Estimates, from a fitted model

Columns: ML-estimated zero-frequency dielectric constant; ML-estimated melting point [kelvin]; ML-estimated bulk modulus [GPa]; ML-estimated enthalpy of formation from the elements [eV/atom]; ML-estimated thermal conductivity [W/(m K)]
Ce2Se0.6Te2.4 = 18.0 1800 53 -1.82 0.95
NdSr4B3O10 = 11.0 1800 90 -3.23 1.42
Zr0.79Nb1.21N3.03O0.12 = 61 2100 250 -1.34 4.64
CaSm2MnO5 = 21.0 2100 130 -3.28 2.21
tellurium disulfide = 16.2 570 16 0.00 1.79
TbGaTe3 = 15.9 1200 35 -1.02 0.98
Bi0.35Y0.65PO4 = 14.3 1500 90 -2.83 2.26
EuSF = 13.2 1700 90 -3.07 2.62
Ge(Sb3O5)4 = 20.0 1000 44 -1.49 1.58
Ca2Sc2As8H4S27 = 10.2 720 22 -0.51 1.19
O1.98Pd0.02Si = 4.47 1400 39 -3.10 5.9
La2ReBr8 = 8.7 880 24 -1.72 0.63
Na3Tb2VO7 = 12.6 1500 80 -2.89 1.51
Na3Mg3Ir2F17 = 5.2 970 47 -2.78 2.55
ClF5 = 4.06 160 8 -0.71 1.09
VOCl0.94S0.06 = 7.3 1300 35 -2.16 5.1
Ba2ZrAl6IrS15 = 12.6 1500 46 -1.51 0.84
Zr3SnO8 = 22.2 2300 190 -3.34 5.1
Fe0.58Zn0.42O (Fm-3m, no. 225) = 15.9 1600 160 -1.60 4.48
Ca3AlTa3O12 = 28.1 1900 140 -3.32 1.58
DyAsS4 = 10.8 1200 43 -1.00 2.11
Ti(CrO4)2 = 14.1 960 44 -2.03 3.23
La6MnCoMo4O20 = 25.5 1700 140 -2.89 2.22
Ca0.35MnSr0.65O3 = 38.5 1800 160 -2.56 2.23